Surrogate-model predictions (not calculations)

melt-quenched amorphous Si0.71Zr0.29O0.29N1.14 / ML-r2SCAN+rVV10 (remark: a learned potential made the glass) / gravimetric density 3.81 g/cm^3